Estimates for ideal, clean interfaces

{"compound": "anti-ThCr2Si2-type Gd2BiO2(101) on top of hexagonal Ti2GaC(0001)", "method": "ML-estimated r²SCAN+rVV10", "work of separation [J/m²]": 2.94}
{"compound": "trigonal Ti3O(0001) on top of NaCl-type InTe(100)", "method": "ML-estimated r²SCAN+rVV10", "work of separation [J/m²]": 2.5}
{"compound": "rhombohedral RbHoS2(0001) on top of trigonal SrMg2Sb2(0001)", "method": "ML-estimated r²SCAN+rVV10", "work of separation [J/m²]": 0.21}
{"compound": "orthorhombic RuB2(110) on top of cubic ScPt(111)", "method": "ML-estimated r²SCAN+rVV10", "work of separation [J/m²]": 3.27}
{"compound": "CuPd(110)/PtSi(011)", "method": "ML-estimated r²SCAN+rVV10", "remark": "this method has passed no lab check, and failed one on pairs that react", "work of separation [J/m²]": 3.16}
{"compound": "cubic LaZn(100) on top of cubic MgAu(110)", "method": "ML-estimated r²SCAN+rVV10", "work of separation [J/m²]": 2.03}
{"compound": "Ir(001)/NbB(010)", "method": "ML-estimated r²SCAN+rVV10", "remark": "this method has passed no lab check, and failed one on pairs that react", "work of separation [J/m²]": 5.87}
{"compound": "Pnnm NiSb2(010) on I-42m Cu2ZnGeS4(001)", "method": "ML-estimated r²SCAN+rVV10", "remark": "this method failed a lab check: work of separation", "work of separation [J/m²]": 0.64}
{"compound": "body-centered cubic Na(111) on top of SiO2(101) [I-42d]", "method": "ML-estimated r²SCAN+rVV10", "remark": "this method failed a lab check: work of separation", "work of separation [J/m²]": 2.43}
{"compound": "Pm-3m YbHg(111) on P-6m2 WN(10-10)", "method": "ML-estimated r²SCAN+rVV10", "work of separation [J/m²]": 1.82}
{"compound": "orthorhombic Mo2C(010) on top of TiO2(101) [P42/mnm]", "method": "ML-estimated r²SCAN+rVV10", "remark": "this method failed a lab check: work of separation", "work of separation [J/m²]": 2.97}
{"compound": "Pm-3n V3Sn(100) on P63/mmc Dy(10-10)", "method": "ML-estimated r²SCAN+rVV10", "work of separation [J/m²]": 2.9}
{"compound": "cubic Ba3SnO(100) on top of ε-Ni3N(0001)", "method": "ML-estimated r²SCAN+rVV10", "work of separation [J/m²]": 2.34}
{"compound": "antifluorite Rh2P(110) on top of tetragonal Cu2ZnSnSe4(100)", "method": "ML-estimated r²SCAN+rVV10", "remark": "this method failed a lab check: work of separation", "work of separation [J/m²]": 1.66}
{"compound": "Pm-3m NbIr3(111) on Fm-3m Al(100)", "method": "ML-estimated r²SCAN+rVV10", "work of separation [J/m²]": 4.61}
{"compound": "D03 LaMg3(100) on top of pyrochlore Bi2Ir2O7(100)", "method": "ML-estimated r²SCAN+rVV10", "work of separation [J/m²]": 3.76}
{"compound": "I4/mmm TaNi2(001) on Fd-3m LaMg2(100)", "method": "ML-estimated r²SCAN+rVV10", "work of separation [J/m²]": 3.29}
{"compound": "face-centered cubic Pb(111) on top of monoclinic Ni3Sn4(100)", "method": "ML-estimated r²SCAN+rVV10", "work of separation [J/m²]": 1.94}
{"compound": "D03 LaMg3(110) on top of hexagonal LiO(11-20)", "method": "ML-estimated r²SCAN+rVV10", "remark": "this method failed a lab check: work of separation", "work of separation [J/m²]": 7.11}
{"compound": "MgCu2-type YPt2(110) on top of chalcopyrite AgInTe2(110)", "method": "ML-estimated r²SCAN+rVV10", "remark": "this method failed a lab check: work of separation", "work of separation [J/m²]": 1.96}
{"compound": "Cmc21 Si2N2O(110) on I-42d CuBS2(101)", "method": "ML-estimated r²SCAN+rVV10", "work of separation [J/m²]": 1.18}
{"compound": "Fe(110)/YPO4(100)", "method": "ML-estimated r²SCAN+rVV10", "remark": "this method failed a lab check: a work of adhesion's change between two substrates", "work of separation [J/m²]": 1}
{"compound": "P6/mmm TaB2(10-11) on Fm-3m HoS(100)", "method": "ML-estimated r²SCAN+rVV10", "work of separation [J/m²]": 1.66}
{"compound": "Pm-3m MgAu(100) on Fd-3m Si(110)", "method": "ML-estimated r²SCAN+rVV10", "remark": "this method failed a lab check: work of separation", "work of separation [J/m²]": 2.22}
{"compound": "B1 NdSb(100) on top of rhombohedral PdCoO2(01-15)", "method": "ML-estimated r²SCAN+rVV10", "work of separation [J/m²]": 2.44}
{"compound": "cubic SrTl(111) on top of rhombohedral Sb2Te3(0001)", "method": "ML-estimated r²SCAN+rVV10", "remark": "this method failed a lab check: work of separation", "work of separation [J/m²]": 1.03}
{"compound": "monoclinic Sr2Ru3O10(10-1) on top of face-centered cubic Al(100)", "method": "ML-estimated r²SCAN+rVV10", "work of separation [J/m²]": 3.87}
{"compound": "hexagonal Cd(0001) on top of tetragonal Ga2Te5(121)", "method": "ML-estimated r²SCAN+rVV10", "remark": "this method failed a lab check: work of separation", "work of separation [J/m²]": 0.61}
{"compound": "cubic Ba3SnO(100) on top of body-centered cubic Mo(100)", "method": "ML-estimated r²SCAN+rVV10", "work of separation [J/m²]": 2.11}
{"compound": "hexagonal NbB2(10-11) on top of bcc Cs(110)", "method": "ML-estimated r²SCAN+rVV10", "work of separation [J/m²]": 0.94}
{"compound": "cubic Ge(110) on top of cubic SrSe(100)", "method": "ML-estimated r²SCAN+rVV10", "work of separation [J/m²]": 0.48}
{"compound": "orthorhombic MgSiN2(100) on top of rhombohedral AgScO2(01-12)", "method": "ML-estimated r²SCAN+rVV10", "work of separation [J/m²]": 1.79}